These calculated values have been blurred a little, so none is exact.

The approximate DFT-r2SCAN result for the E_seg (from bulk Ge) of the oxygen interstitial defect at the interface formed by Si0.5Ge0.5 on the (001) face of germanium (1.55×10¹⁴ per cm²) (remark: the alloy is an ordered stand-in) is -1.78 eV.
Result for Al_i migration in α-quartz germanium(IV) oxide (P3121, triply positive), approximate DFT-HSE06 level, [0 0 1] migration barrier: about 0.51 eV.
Note on Ti migration by the vacancy mechanism in GeO2 (P42/mnm, rutile, on Ge's site, paired with a vacancy of Ge, charge -4): upper-bound migration barrier for 3D percolation with approximate DFT-r2SCAN is 3.3 eV.
The entry for β-In0.25Ga1.75O3/β-AlIn0.25Ga0.75O3 on β-Ga2O3(−201) (remark: this method failed a lab check: barrier for holes) records the approximate dielectric-dependent hybrid+SOC valence-band offset (β-In0.25Ga1.75O3 minus β-AlIn0.25Ga0.75O3) as 0.24 eV.
Approximate DFT-r2SCAN predicts the energy at the top of the highest solute-atom jump for vacancy-assisted diffusion of substitutional aluminum on zirconium sites in monoclinic zirconium(IV) oxide (P21/c, net charge -5) (remark: The guest and the vacancy have formal charges of one sign, so they may repel, and be kept together only by the definition) to be 1.5 eV.
For the Eb (isolated defects minus complex) for (Al_Y-V_Y)′ formed from Al_Y× + V_Y′ of a vacancy–aluminum defect pair (V_Y–Al_Y) in cubic yttrium sesquioxide (remark: the host may rearrange around Al_Y–v_Y(-1)), approximate DFT-HSE06 yields about 1.6 eV.
The approximate DFT-HSE06 value of the energy for Ga-site substitution in the In0.25Ga0.75As interior with respect to the main interfacial site for Zn substituting for Ga or In at the In0.25Ga0.75As/GaAs(001) interface (1.56×10¹⁴ per cm²) is about -0.08 eV.
